Estimates, from a fitted model

Columns: ML-estimated refractive index; ML-estimated volume per atom V₀ [Å³]
Ca3Sc2Ge2.75Si0.25O12 is 1.84, 12.18
KAlTiO4 is 1.67, 15.73
SrBiO2(NO3) is 1.89, 14.82
K2Cd5As4 is 3.49, 26.3
KAlSe2 is 2.03, 28.3
Mg5Bi3 is 4.19, 27.7
La2CoIr0.1Ti0.9O6 (P21/c) is 2.30, 12.26
VH4S3N is 2.34, 14.38
P10Cd9Si3 is 3.39, 21.7
Mg2Al4Ag6S11 is 2.23, 21.2
RbCuSnCl5 is 1.85, 27.5
K2SrW2O8 is 1.71, 17.06
Bi2CaSnO6 is 2.29, 14.46
NaTbTiO4 is 2.05, 12.60
Tl3PO4 is 2.07, 19.19
Ba3Sm2Br3F9 is 1.70, 19.57